Values estimated by a neural network for materials that may not exist:

* Mn2CdFe5P6O26 in F-43m: ML-DFT-HSE06 predicted band gap 1.86 eV
* I41/amd Sn(110) on P2/c ScTaO4(11-1): ML-r2SCAN+rVV10 (remark: this method failed a lab check) work of separation 0.48 J/m²
* AgMg(110)–LaPO4(001) interface: ML-r2SCAN+rVV10 (remark: this method failed a lab check) work of separation 0.80 J/m²
* CsClO2 in Cmcm: ML-DFT-HSE06 electronic permittivity 2.42
* tetragonal Cu2ZnGeS4(001) grown on zircon-type HfSiO4(100): ML-r2SCAN+rVV10 with HSE06 band edges valence offset (film less substrate) 4.34 eV
* Na3SbO4 in P2/c, oxygen self-interstitial: ML-r2SCAN with HSE06 band edges (remark: further charges may be stable) transition level above valence band (+1/0) 1.44 eV
* Ni3RuSb3 in C2/m: ML-r2SCAN+rVV10 predicted band gap 0.00 eV
* film of fcc Al(100) on rhombohedral KLaO2(10-14), fit 2: ML-r2SCAN+rVV10 with HSE06 band edges (remark: this method failed a lab check) electron barrier 1.90 eV